Estimated by a model fitted to DFT

We ran ML-HSE06 on interstitial Li paired with the Ti_Al substitutional defect at nearest-neighbour distance in wurtzite AlN (P63mc) and found that its binding energy with pair and constituents neutral is 1.83 eV.
When substitutional Lu on the Si sublattice paired with a missing Si atom in alpha-quartz SiO2 is calculated with estimated HSE06, the fixed-charge binding energy (q = -2) is 3.06 eV.
We ran ML-estimated HSE06 on interstitial C next to interstitial H in β-Ga2O3 (C2/m) and found that its binding energy of the +1 complex is 0.78 eV.
When Cu on Zr's site next to interstitial Cu in Hf0.5Zr0.5O2 in hafnia's polar orthorhombic form, with Hf and Zr in alternate (001) planes is calculated with surrogate HSE06, the binding energy evaluated at mid-gap is 1.45 eV.
We ran estimated HSE06 on Mn occupying one In site adjacent to Mn on the In sublattice in CuAu-I ordered InGaAs2 (P-4m2) (an ordered alloy) and found that its binding energy (positive if they attract) (Mn_In(-1) + Mn_In(-1) → Mn_In–Mn_In(-2)) is -0.15 eV.
When the first-neighbour pair formed by the Te-on-N substitution and a single N interstitial in hexagonal GaN is calculated with surrogate HSE06, the binding energy (positive if they attract) (Fermi level at the conduction band's bottom) is 0.55 eV.
We ran estimated HSE06 on In substituting for Hf paired with a vacancy left by a missing Hf atom at nearest-neighbour distance in monoclinic HfO2 and found that its binding energy associated with In_Hf(-1) + v_Hf(-4) → In_Hf–v_Hf(-5) is -0.66 eV.
We ran ML-predicted HSE06 on a complex of zirconium on the tin site and a tin vacancy in rutile SnO2 and found that its complex binding energy for total charge -3 is 1.11 eV.
We ran ML-estimated HSE on interstitial vanadium next to a Se-on-O substitution in corundum (Al₂O₃) and found that its E_bind ((Se_O–vanadiumᵢ) (q = +3) formed from Se_O (q = 0) + vanadiumᵢ (q = +3), energy cost of separating the pair) is 0.54 eV.
When a vacant In site and one P atom in place of a host Zn atom side by side in crystalline InGaZnO4, with Ga and Zn ordered in rows is calculated with ML-estimated HSE06, the binding energy evaluated at mid-gap is 3.05 eV.
When the first-neighbour pair formed by Cu at an interstitial site and the Fe interstitial in silicon is calculated with ML-predicted HSE06, the defect-pair binding energy for Cu_i(+1) + Fe_i(0) → Cu_i–Fe_i(+1) is 0.31 eV.
When a missing S atom beside a Cu_Mo substitution in 2H-MoS2 (P63/mmc) is calculated with ML-HSE06, the binding energy in the neutral charge state is 1.42 eV.
We ran ML-predicted HSE06 on a Ge_In substitution paired with substitutional Y on the In sublattice in zinc-blende InP and found that its equilibrium binding energy at the conduction band's bottom is 0.05 eV.
When Sb occupying one Ge site paired with substitutional B on the Ge site at nearest-neighbour distance in alpha-Ge is calculated with ML-estimated HSE06, the neutral complex dissociation energy is 1.09 eV.
We ran surrogate HSE06 on S on As's site next to Si on As's site in zinc-blende AlAs and found that its complex binding energy for total charge 0 is 0.38 eV.
We ran estimated HSE06 on Hf on La's site next to Hf on La's site in hexagonal La2O3 (P-3m1) and found that its binding energy (positive if they attract) (Fermi level at mid-gap) is 0.28 eV.
We ran ML-estimated HSE06 on platinum at a carbon site next to a V_C vacancy in 4H-SiC and found that its energy lowering upon pairing, Pt_C(+1) + v_C(+2) → Pt_C–v_C(+3) is 0.86 eV.
When the W_Zr substitutional defect immediately neighbouring P on the Si sublattice in zircon-type ZrSiO4 is calculated with ML-predicted HSE06, the pair binding energy at total charge +2 is -0.14 eV.
We ran ML-estimated HSE06 on the Sn_Ge-V_Ge complex in zinc-blende SiGe (an ordered alloy) and found that its E_B (neutral) is 0.46 eV.
We ran ML-predicted HSE06 on the Mo_Ce-Cu_i complex in ceria (CeO2) and found that its complex binding energy for total charge +3 is 0.48 eV.
When Mg substituting for Ge next to substitutional Sr on the Ge site in quartz-type GeO2 is calculated with ML-HSE06, the binding energy (positive if they attract) (Mg_Ge(-1) + Sr_Ge(-2) → Mg_Ge–Sr_Ge(-3)) is -0.21 eV.
We ran ML-HSE06 on Mn on Y's site next to a vacancy of Y in bixbyite Y2O3 and found that its Fermi-level-dependent binding energy at mid-gap is 0.15 eV.
When N replacing an O atom beside Mg in place of one Si atom in hafnon, HfSiO4 is calculated with ML-predicted HSE06, the binding energy (positive if they attract) (Mg_Si(0) + N_O(0) → Mg_Si–N_O(0)) is 2.47 eV.
We ran ML-predicted HSE06 on Sr occupying one La site and C occupying one O site on neighbouring sites in rhombohedral perovskite LaAlO3 and found that its charge-neutral pair binding energy is 2.63 eV.